AuCu on InGaAs2(001) / ML-DFT (r2SCAN) / interface energy per unit area: 0.70 J m-2
MgPt6In (P4/mmm, tetragonal), (100)-oriented surface / ML-DFT (r2SCAN) / E_vac − E_F: 4.82 eV
In0.1875Al0.125Ga0.6875As/AlAs on GaAs(001) / ML-HSE06 + SOC (remark: this method failed a lab check) / VBO (In0.1875Al0.125Ga0.6875As relative to AlAs): 0.59 eV
Ni2In/6H-SiC (0001) contact / ML-r2SCAN with HSE06 band edges (remark: this method failed a lab check) / n-type Schottky barrier height: 1.11 eV
SrCu2F8 (P4/m, tetragonal) / ML-DFT (r2SCAN) / static dielectric constant ε_0: 6.27
HfZr3Se6 (C2/m), (100) surface / ML-DFT (r2SCAN) / surface energy γ: 0.47 J m-2
SrIr2Ga2 (I4/mmm) / ML-DFT (r2SCAN) / unscreened plasma frequency: 3.04 eV
amorphous Ge24S76 / ML-DFT (r2SCAN) (remark: a learned potential made the glass) / ε_s: 5.38
Im-3m Li(100) on Pnma BiCuS2(001) / ML-r2SCAN+rVV10 with HSE06 band edges (remark: this method failed a lab check) / n-type Schottky barrier height: 0.00 eV
ordered Zr0.5Ti0.5Sb0.5P0.5 (P-3m1, trigonal) / ML-DFT (r2SCAN) / unscreened plasma frequency: 2.31 eV
ordered Ba0.5Sr0.5Hf2PbO6 (P21/m, monoclinic), neutral V_Hf defect, Hf-rich / ML-DFT (r2SCAN) / E_f: 13.69 eV
BaAl2O4 (P212121, orthorhombic) / ML-DFT (r2SCAN) / predicted bandgap: 4.91 eV